Estimated by a model fitted to DFT

1. Cmc21 WP2(010) on P42/mnm ZnF2(100): estimated r2SCAN+rVV10 (remark: this method failed a lab check: work of separation) work of separation (WoS) 0.3 J m-2
2. Y₂C(101̄4)/CaWO₄(001) stack: estimated r2SCAN+rVV10 (remark: this method failed a lab check: work of separation) work of separation (WoS) 2.2 J m-2
3. BaCu₂O₂(101)/SiSe₂(110) stack: estimated r2SCAN+rVV10 work of separation (WoS) 0.5 J m-2
4. Na(100)/NbSe₂(0001) stack: estimated r2SCAN+rVV10 work of separation (WoS) 1.3 J m-2